In0.3125Ga0.6875As/In0.75Ga0.25As0.1875P0.8125 on In0.25Al0.75As(001) was studied in ML-HSE06 + SOC (remark: this method failed a lab check), where its valence band offset of In0.3125Ga0.6875As with respect to In0.75Ga0.25As0.1875P0.8125 equals 0.34 eV.

the InAs1−xPx (x = 0.8125)–InxGa1−xAs (x = 0.25) heterointerface, coherently strained to (001)-oriented GaAs was studied in ML-HSE06 + SOC (remark: this method failed a lab check), where its valence band offset of InAs0.1875P0.8125 with respect to In0.25Ga0.75As equals -0.25 eV.